Crystal & Space group & System & Theory & Remark & Result \\
\hline
β-Al0.25In0.5Ga1.25O3/β-AlxIn1−xGaO3 (x = 0.5) heterojunction, (001) orientation, at the in-plane lattice constant of β-ScInO3 & - & - & an ML model of a dielectric-dependent hybrid+SOC & this method failed a lab check & hole barrier from the first layer into the second -0.06 eV \\
tetragonal Br1 Cl6 Mg2 Rb3 & P4/mmm & (113) facet & ML-RPBE & - & adsorption energy of COOH by RPBE 0.90 eV \\
SrScSiBO6 & P21/c & - & ML-r2SCAN & without LO-TO splitting & top optical phonon 1179 cm-1 \\
PbTiO3/BaxPb1−xTiO3 (x = 0.5) heterojunction, (001) orientation, at the in-plane lattice constant of BaTiO3 & - & - & an ML model of a dielectric-dependent hybrid+SOC & this method failed a lab check & hole barrier from the first layer into the second 0.25 eV \\